{"formula": "BaGa3Pt2Se7", "sg": "C2", "case": "temperature: 300", "xc": "ML-r2SCAN", "isotopically pure average lattice thermal conductivity at 300 K (r2SCAN, BTE) [W/mK]": 0.95}
{"formula": "Zr", "sg": "P6/mmm", "case": "dilute Mg solute", "xc": "ML-r2SCAN", "solution energy relative to the elemental solute [eV]": 0.26}
{"formula": "NaCaBr3", "sg": "Pnma", "case": "(111)-oriented surface", "xc": "ML-r2SCAN", "surface energy γ [J/m^2]": 0.26}
{"formula": "monolayer BiOCl on graphite", "xc": "ML-r2SCAN+rVV10 with HSE06 band edges", "remark": "this method failed a lab check", "Ec − EF at the interface [eV]": -0.01}
{"formula": "Na4Ba3P4", "sg": "Immm", "xc": "ML-HSE06", "predicted band gap Eg [eV]": 0.89}
{"formula": "amorphous Si52Y34Sc14 oxide", "xc": "ML-r2SCAN", "remark": "a learned potential made the glass", "formation energy E_f [eV/atom]": -3.33}
{"formula": "LaAlO3(10−10) covered by Tl(0001)", "xc": "ML-r2SCAN+rVV10", "remark": "this method failed a lab check", "reversible work per unit area to separate the interface into two free surfaces [J/m^2]": 0.49}
{"formula": "LaMg6B6Sb2Rh15", "sg": "P4/mbm", "xc": "ML-r2SCAN", "free-carrier plasma frequency [eV]": 2.92}
{"formula": "solid solution of chlorine in titanium at a temperature of 500 K", "xc": "ML-r2SCAN", "grain boundary segregation free energy [eV]": -0.40}
{"formula": "Tl2Sn3Ge5O14", "sg": "P-1", "xc": "ML-r2SCAN+U", "modulus of elasticity in shear [GPa]": 28.3}
{"formula": "HgLi2TlTiO4", "sg": "Ima2", "xc": "ML-r2SCAN+rVV10, quasi-harmonic to first order", "r²SCAN orientation-averaged coefficient of linear thermal expansion at 300 K [ppm/°C]": 15.9}
{"formula": "amorphous germanium-arsenic-sulfur (18 at.% Ge, 7 at.% As and 75 at.% S)", "xc": "ML-r2SCAN+rVV10", "remark": "a learned potential made the glass", "ΔEf [eV/atom]": -0.14}